Estimates for ideal, clean interfaces

estimated r2SCAN+rVV10 predicts that P6/mmm ScB2(0001) on P4/nmm CaHCl(001) (remark: this method failed a lab check: work of separation) has a work of separation of 0.59 J/m².
estimated r2SCAN+rVV10 gives the face-centered cubic Ag (100)/hexagonal Zr (10$\bar{1}$0) interface a work of separation of 2.69 J/m².
estimated r2SCAN+rVV10 gives the hexagonal WN (10$\bar{1}$0)/cubic BP (110) interface (remark: this method failed a lab check: work of separation) a work of separation of 0.79 J/m².
estimated r2SCAN+rVV10 gives the CsCl-type HoMg (100)/hexagonal Mo$_{2}$GaC (0001) interface a work of separation of 3.54 J/m².